Estimated by a model fitted to DFT

compound & space group & system & method & result \\
\hline
In2O3 & - & Pd_int [+3], bixbyite & ML-predicted r2SCAN & migration enthalpy 1.39 eV \\
LiTaO3 & - & H atom at an interstitial site carrying total charge -1, rhombohedral & ML-HSE06 & migration barrier 0.92 eV \\
CdTe & F-43m & Mo migration by the interstitial mechanism, zinc-blende, charge 0 & ML-predicted r2SCAN & activation energy for migration 0.67 eV \\
monoclinic HfO2 & - & Al on interstitial sites with charge +1 & ML-HSE06 & migration barrier 2.71 eV \\
fluorite-type NiSi2 & - & interstitial F atom & ML-estimated r2SCAN & activation energy for migration 0.73 eV \\
BeO & P63mc & Hf on interstitial sites, q = +2, wurtzite & ML-estimated r2SCAN & hopping barrier for long-range diffusion 1.93 eV \\
TiO2 & I41/amd, no. 141 & interstitial vanadium diffusion, anatase, q=+2 & ML-predicted DFT (r2SCAN) & migration barrier 1.23 eV \\
zinc-blende AlAs & - & F_As–V_As complex, q = -1 & surrogate HSE06 & diffusion barrier 2.55 eV \\
CoSi2 & - & vacancy-mediated Ti_Si (V_Si partner), fluorite-type & ML-estimated r2SCAN & rate-limiting migration barrier 2.04 eV \\
Y2O3 & Ia-3 & vacancy-mediated Te diffusion, bixbyite, on O's site, paired with a vacancy of O, charge 0 & surrogate HSE06 & activation energy for migration 3.11 eV \\
HfSiO4 & I41/amd & migration of interstitial Co, zircon-type, charge +2 & surrogate r2SCAN & hopping barrier for long-range diffusion 0.53 eV \\
ZrO2 & - & B(i), q = +1, tetragonal & ML-r2SCAN & migration energy 1.14 eV \\
bixbyite Sc2O3 & - & Ba(i), q = +2 & ML-estimated r2SCAN & migration barrier 1.99 eV \\
Si2N2O & Cmc21 & Cr(i)^+3, orthorhombic & estimated HSE06 & migration energy 0.8 eV \\
SiC & P63mc & vacancy-mediated Sn diffusion, 4H, on Si's site, paired with a vacancy of Si, charge -1 & ML-predicted r2SCAN & kinetic barrier to long-range diffusion 3.7 eV \\
C & Fd-3m & +4 state of Si interstitial, diamond-cubic & surrogate r2SCAN & energy barrier for diffusion (excluding formation) 2.74 eV \\